Estimated by a model fitted to DFT

Formula & Theory & Remark & Work of separation [J/m²] \\
\hline
Pd$_{3}$Sn(110) [Pm-3m] on CuGaSe$_{2}$(110) [I-42d] & ML-predicted r2SCAN+rVV10 & this method failed a lab check: work of separation & 1.63 \\
P63/mmc Dy(10-11) on P-3m1 SrZn2As2(0001) & ML-predicted r2SCAN+rVV10 & this method failed a lab check: work of separation & 2.11 \\
V$_{3}$Sb(100) [Pm-3n] on TaO$_{2}$(100) [P4$_{2}$/mnm] & ML-predicted r2SCAN+rVV10 & - & 2.48 \\
Ta$_{2}$Se(001) [P4/nmm] on SrSn(010) [Cmcm] & ML-predicted r2SCAN+rVV10 & - & 0.7 \\
ZrTe$_{3}$(001) [P2$_{1}$/m] on Ba$_{3}$P$_{4}$(110) [Fdd2] & ML-predicted r2SCAN+rVV10 & this method failed a lab check: work of separation & 0.61 \\
TaRu(101) [P4/mmm] on ZrSi$_{2}$(001) [Cmcm] & ML-predicted r2SCAN+rVV10 & - & 3.99 \\
Im-3m Ta(110) on I4/mmm Y2BiO2(103) & ML-predicted r2SCAN+rVV10 & - & 2.29 \\
Ta$_{2}$C(10-10) [P-3m1] on CaGa$_{4}$O$_{7}$(100) [C2/c] & ML-predicted r2SCAN+rVV10 & this method failed a lab check: work of separation & 3.26 \\
Pm-3m SrHg(100) on P-31m BaSb2O6(10-12) & ML-predicted r2SCAN+rVV10 & this method failed a lab check: work of separation & 2.66 \\
Al(110) [Fm-3m] on Pt$_{2}$Si$_{3}$(0001) [P6$_{3}$/mmc] & ML-predicted r2SCAN+rVV10 & - & 2.64 \\
ScB$_{2}$(10-11) [P6/mmm] on CdAs$_{2}$O$_{6}$(10-10) [P-31m] & ML-predicted r2SCAN+rVV10 & this method failed a lab check: work of separation & 4.21 \\
film of tetragonal TaRu (110) on cubic potassium hexachloroplatinate (100) & ML-predicted r2SCAN+rVV10 & this method failed a lab check: work of separation & 1.02 \\